Machine-learning estimates, not calculations

Formula	System	Theory	Remark	Result
m-ZrO2	Si replacing an O atom paired with Ta at a Zr site	ML-predicted HSE06	shallow levels aren't counted	+1/-1 thermodynamic level (from VBM) 3.02 eV
polar orthorhombic HfO2	1NN complex of one W atom in place of a host Hf atom with interstitial Be	ML-estimated HSE06	shallow levels aren't counted	transition level above valence band (0/-1) 4.59 eV